Approximate values from a learned model for real and hypothetical materials (not simulated directly).

At the ML-r²SCAN level, orthorhombic lanthanum iridium silicide (La₂IrSi) (space group Imm2) shows an interband imaginary permittivity ε″ at 2 eV of 17.6.

According to ML-r2SCAN+rVV10 shifted to the HSE06 gap, orthorhombic Zn₂TeO₅ (space group Pna2₁) has a c-axis refractive index at 589 nm of 1.98.